Approximate values: calculated results with some random noise added.

The value we adopt for the approximate HSE06 metastable (3-/4-) charge transition level below the CBM of the F-H pair (F_{O}–Hᵢ) in bromellite (BeO) (remark: some electrons of F_O–H_i(-4) may be the host's own; F_O–H_i(-4) may not be converged) is 0.92 eV.
Next is diffusion of Nb-site Cr via Nb vacancies in Nb, where approximate r²SCAN puts the impurity-vacancy binding energy (positive for attraction) at 0.16 eV.
Within approximate r2SCAN+rVV10 with HSE06 band edges, the valence band step from GeH to HfSe₂ for a GeH/HfSe₂ heterobilayer (remark: unreliable, as it has next to no gap; this method failed a lab check: barrier for holes) comes to about -0.62 eV.
What does approximate HSE06 give for the (3+/+) charge transition level above the VBM of the Si-F pair (Si_{C}–Fᵢ) in 4H-SiC? about 0.9 eV.
